In place of calculations or measurements, all entries below give a machine-learned model's estimate of what the named method would yield. Some random noise has been added.

The short answer is that the ML-predicted HSE06 pair binding strength (energy by which the neutral pair lies below its separate neutral constituents) for the nearest-neighbour pair of a vacancy left by a missing Si atom and the Cr_Si substitutional defect in β-Si3N4 is 2.8 eV.
For a system consisting of an extra Cl atom between lattice sites in the first coordination shell of an extra Cu atom between lattice sites in zinc-blende ZnTe, the ML-predicted HSE06 neutral-pair binding energy (positive when the pair is more stable than its separate neutral parts) is 1.8 eV.
Estimated binding energy (drop in energy from two distant neutral defects to one neutral pair) for one Cl atom in an interstitial position directly beside the In_Sn substitutional defect in SnO (ML-predicted HSE06): 1.4 eV.
ML-predicted HSE06 binding energy (separated minus paired, all defects neutral) for an interstitial Ni atom next to the In_Al substitutional defect in LaAlO3: 1.1 eV.
The binding energy for the Mg-on-La substitution immediately neighbouring one Li atom in an interstitial position in hexagonal La2O3 (remark: all defects neutral), according to ML-predicted HSE06, is about 4.4 eV.
For the pair binding energy (neutral charge states, negative if unbound) of the nearest-neighbour configuration of a vacancy on the Ga sublattice and a single In atom replacing Ga in GaAs (F-43m), ML-predicted HSE06 yields 0.3 eV.
